Calculated results with some random noise added

Calculations on Sb interstitial migration in ZrO₂ (P2₁/c, monoclinic) (monoclinic, 5+ charge state) with approximate r2SCAN meta-GGA (remark: r2SCAN's barrier changed by -0.31 eV from the smaller supercell to the larger, so it may not be converged in the cell's size) yield a migration barrier Em in the [1 0 1] direction of 2.49 eV. Calculations on migration of the Au(Co)–V(Co) pair in CoSi₂ (Fm3̄m, cubic) (fluorite-type) with approximate r2SCAN meta-GGA yield a migration barrier for 3D diffusion of 2.38 eV. With approximate r2SCAN meta-GGA, we obtain for Si interstitial migration in ZnS (F4̄3m, cubic) (zinc-blende, 4+ charge state) (remark: In r2SCAN a form with the displaced host atom further from the guest, or the host further rearranged, lies up to 0.5 eV below the lowest compact form) a migration barrier for 3D diffusion of 2.44 eV. With approximate HSE06 hybrid DFT, we obtain for migration of the Ga(Al)–V(Al) pair in Al₂O₃ (C2/m, monoclinic) (θ-phase, 3- charge state) a migration barrier Em in the [0 1 0] direction of 2.3 eV. With approximate HSE06 hybrid DFT, we obtain for C migration by the interstitial mechanism in BeO (P63mc) (wurtzite, charge -2) a migration barrier for 3D diffusion of 1.84 eV. With approximate r2SCAN meta-GGA, we obtain for Ga migration by the interstitial mechanism in MoS2 (P63/mmc) (bulk 2H, charge +1) (remark: r2SCAN's barrier changed by -0.12 eV from the smaller supercell to the larger, so it may not be converged in the cell's size) a migration barrier in the (0 0 1) plane of 1.21 eV. Calculations on Ru interstitial migration in SnO₂ (P4₂/mnm, tetragonal) (rutile, 3+ charge state, unpaired electrons: 1) with approximate r2SCAN meta-GGA (remark: r2SCAN's barrier changed by -0.32 eV from the smaller supercell to the larger, so it may not be converged in the cell's size; If the spin changes on the way, to 3 unpaired electrons, the barrier in r2SCAN could be as low as 1.95 eV; If the spin changes on the way, to 3 unpaired electrons, the barrier in HSE06 could be as low as 2.03 eV) yield a migration barrier Em in the [1 1̄ 0] direction of 2.18 eV. With approximate HSE06 hybrid DFT, we obtain for Co migration by the interstitial mechanism in MgO (Fm-3m) (rock-salt, charge 0, unpaired electrons: 1) a migration barrier for 3D diffusion of 0.19 eV. With approximate r2SCAN meta-GGA, we obtain for Be interstitial migration in LaAlO₃ (R3̄c, rhombohedral) (rhombohedral, 2+ charge state) a migration barrier for 3D diffusion of 1.19 eV. With approximate r2SCAN meta-GGA, we obtain for Mn migration by the interstitial mechanism in GeO2 (P3121) (α-quartz, charge +2, unpaired electrons: 5) a migration barrier Em in the [0 0 1] direction of 0.14 eV. Calculations on migration of the As(N)–V(N) pair in ZrN (Fm3̄m, cubic) (rock-salt) with approximate r2SCAN meta-GGA yield a migration barrier for 3D diffusion of 3.41 eV. Calculations on Cu interstitial migration in La₂O₃ (P3̄m1, trigonal) (hexagonal, 1+ charge state) with approximate r2SCAN meta-GGA yield a migration barrier in the (0 0 1) plane of 0.38 eV.